Surrogate-model predictions for known or invented materials (not simulated directly)

tetragonal Zr3Al (110) surface (I4/mmm); ML-r²SCAN; surface formation energy 1.9 J/m²
amorphous indium silicon boron oxynitride (Si/(In+Si+B) = 0.3, B/(In+Si+B) = 0.07, N/(N+O) = 0.32); ML-r2SCAN+rVV10 (remark: a learned potential made the glass); formation energy relative to the pure elements -1.7 eV atom⁻¹
amorphous As57Al43 oxide; ML-r²SCAN (remark: a learned potential made the glass); energy of formation (E_form) -2.4 eV atom⁻¹
monoclinic Ni3Al4O9 (C2/m); ML-r2SCAN and HSE06; clamped-ion dielectric permittivity ε(∞) 3.5
Cr2MoS4 (C2/m); ML-r²SCAN (remark: without LO-TO splitting); ω_max(Γ) 384 cm-1
P63/mmc K3As(10-10) on I4/mmm Ca4As2O(001); ML-r2SCAN+rVV10 with HSE06 band edges; ΔEv (film relative to the substrate) 0.3 eV
Zn2P2O7 (P-1), (010) surface; ML-PBEsol; surface formation energy 0.5 J/m²
amorphous Hf0.67Zr0.26Al0.05Sn0.02O1.98; ML-r²SCAN (remark: a learned potential made the glass); zero-frequency dielectric constant 20
Si15H13ClN2O2S (P-1), Al on O's site; ML-r2SCAN+rVV10 with HSE06 band edges (remark: further charges may be stable); (1+/0) defect level above the top of the valence band 1.0 eV
monoclinic C4HBr2NO2 (P2_1/c); ML-r²SCAN; conduction-band effective mass 5 m_0
trigonal Sr24CeZr5O36 (10-10) surface (P-3); ML-r²SCAN; surface formation energy 1.0 J/m²
K2Ta4O11 (R-3c), (11-20) surface, from the bulk band edges; ML-r²SCAN; ionization potential 6.9 eV
amorphous Ti0.32Ge0.19Se0.49; ML-r²SCAN (remark: a learned potential made the glass); zero-frequency dielectric constant 20
LuSi on Ge(111); ML-r²SCAN; specific interfacial energy 0.3 J/m²
triclinic hafnium pyrovanadate (P1), evaluated at temperature T = 300 K; ML-r²SCAN; monoisotopic lattice thermal conductivity 1.6 W/mK
triclinic BiIn4O6(OH)3 (P-1); ML-HSE06; estimated band gap 3.1 eV
triclinic Ac16CuNi7O32 (P-1); ML-r2SCAN+U; modulus of rigidity 57 GPa
Ni2In on 3C-SiC(110); ML-r2SCAN with HSE06 band edges (remark: this method failed a lab check); barrier height ΦBn 0.7 eV
cubic lanthanum zirconate (Fd-3m); ML-r²SCAN; clamped-ion dielectric permittivity ε(∞) 4.4
Nb5Si3 on AlP(001); ML-r²SCAN; specific interfacial energy 1.4 J/m²
Ga2Ba2O5 in contact with 4H-SiC; ML-r2SCAN with hybrid band edges (remark: a learned potential made the glass; this method failed a lab check); conduction band offset (insulator relative to the semiconductor) 0.0 eV
monoclinic RbMgBO3 (P2_1/c), point defect Cl_O; ML-r2SCAN with HSE06 band edges (remark: further charges may be stable); (1+/0) defect level above the top of the valence band 4.3 eV
amorphous Si0.08Sb0.22S0.7; ML-r2SCAN+D3 (remark: a learned potential made the glass); energy of formation (E_form) -0.2 eV atom⁻¹
film of Y2C3(110) on Si2N2O(110), coincidence cell 3; ML-r2SCAN+rVV10 (remark: this method failed a lab check); ideal work of separation 2.5 J/m²
amorphous Ge0.2Sb0.09Te0.32S0.39; an ML model of a learned potential; density 4.1 g/cm³
monoclinic Gd2AmI2Cl8 (C2/c); ML-r2SCAN+rVV10; effective mass of holes 4 m_0
hexagonal Ga8Te (10-10) surface (P-62m); ML-r²SCAN; WF 4.2 eV
Ca2AgSb3Pd4Pt2Au (P4/mmm); ML-r²SCAN; modulus of rigidity 22 GPa
tetragonal Y2Ge3Rh4 (I4/mcm); ML-r²SCAN; formation energy from the elements -0.9 eV atom⁻¹
hexagonal Y3Sc2Zn6Cu3Ag2 (P-62m); ML-r²SCAN; Drude plasma frequency 3.9 eV
trigonal Y3Al2In2Ge (P3m1); ML-r²SCAN; formation energy from the elements -0.6 eV atom⁻¹
Mg2PtSnO6 (P21/c), Pd on Sn's site; ML-r2SCAN with HSE06 band edges (remark: further charges may be stable); (0/1-) defect level above the top of the valence band 2.4 eV